Machine-learning estimates, not calculations

estimated r²SCAN+rVV10 gives trigonal SrZn₂P₂(0001) with a trigonal Zr₅Te₆(11-20) overlayer (remark: this method failed a lab check: work of separation) a work of separation W_sep of 1.3 J/m².

estimated r²SCAN+rVV10 predicts that I-42d CuInSe2(101) on R-3m Ba2NF(01-12) has a work of separation W_sep of 0.6 J/m².